# Values estimated by a neural network for possibly hypothetical materials (not simulated directly)

compound & symmetry & case & method & remark & result \\
\hline
YTe/AlGaN2 (0001) interface & - & - & ML-r²SCAN with HSE06 band edges & this method failed a lab check & n-type Schottky barrier 0.86 eV \\
ordered Ga0.5Al0.5As & P-4m2 & N interstitial defect, at the chemical potential limit most favorable to the defect & ML-r²SCAN with HSE06 band edges & further charges may be stable & defect formation energy E^f for a mid-gap Fermi level 3.56 eV \\
Cd (0001)/TaSi2 (0001) & - & - & ML-r²SCAN+rVV10 & this method failed a lab check & work of separation 1.76 J m⁻² \\
Fe2Ce2O7 & Fd-3m & - & ML-r²SCAN & - & compression modulus 190 GPa \\
tetragonal Sn (100) deposited on orthorhombic Ba2ZnBi2 (010) & - & - & ML-r²SCAN+rVV10 & this method failed a lab check & work of separation 0.74 J m⁻² \\
IrO2 (110)/Bi2Se3 monolayer junction & - & - & ML-r²SCAN+rVV10 & - & work per unit area to rigidly separate the interface 1.09 J m⁻² \\
Si5Ge5P2C2O26 & Fdd2 & at 300 K & ML-r²SCAN & - & isotopically pure lattice thermal conductivity 1.92 W m⁻¹ K⁻¹ \\
Cu2CaO3 & Pmmn & one calcium and one copper atom with their lattice sites swapped, charge: 0 & ML-r²SCAN & - & energy cost of swapping two nearby atoms 1.50 eV \\
Co4Rh16OsPt19 & I4 & (121) surface & ML-r²SCAN & - & nitrogen adsorption energy calculated with the r²SCAN functional -0.89 eV \\
TaLuO4 & I4_1/amd & O interstitial, at the chemical potential limit most favorable to the defect & ML-r²SCAN with HSE06 band edges & further charges may be stable & defect formation energy E^f for a mid-gap Fermi level 1.66 eV \\
SnPdMg4 & C2/c & neutral Pd-site vacancy, Pd-rich limit & ML-r²SCAN & - & E_f 1.97 eV \\
SnSbTe2 (1 0 3) & P4/mmm & - & ML-r²SCAN+rVV10 & - & surface energy per unit area 0.32 J m⁻² \\
NaAuH2 & R-3m & - & ML-r²SCAN & without LO-TO splitting & top zone-centre optical mode 1823 cm-1 \\
tetragonal AgGaSe2 (103) deposited on hexagonal K3As (10-11) & - & - & ML-r²SCAN+rVV10 & this method failed a lab check & work of separation 1.10 J m⁻² \\
hexagonal Nb3Se4 (10-10) deposited on delafossite PtCoO2 (0001) & - & - & ML-r²SCAN+rVV10 & this method failed a lab check & work of separation 3.10 J m⁻² \\
AlSr3Sb3 & Cmce & - & ML-r²SCAN+rVV10 & - & conduction-band effective mass 0.47 m0 \\